Estimates, from a fitted model

For each compound: ML-estimated refractive index; ML-estimated heat of formation [eV/atom]; ML-estimated band-gap energy [electronvolts]; ML-estimated thermal conductivity [W/(cm K)]; ML-estimated average atomic volume [Å³]
CsSnPO$_{5}$, 1.70 -2.38 4.66 0.0239 15.37
Br$_{3}$N, 2.24 0.20 2.75 0.0133 29.6
KLa(IO$_{3}$)$_{4}$, 1.92 -1.06 4.28 0.0102 16.54
rubidium lead fluoride (RbPbF$_{3}$), 1.58 -2.58 4.65 0.0100 20.8
CdS0.75Se0.25O3, 1.77 -1.49 4.34 0.0138 13.93
ZnSe$_{0.66}$Te$_{0.34}$, 2.56 -0.77 2.30 0.063 24.4
HoRb<sub>3</sub>Cl<sub>6</sub>, 1.55 -2.43 6.69 0.0092 34.4
H$_{5}$C$_{2}$SF$_{3}$O, 1.50 -0.87 5.84 0.0156 10.68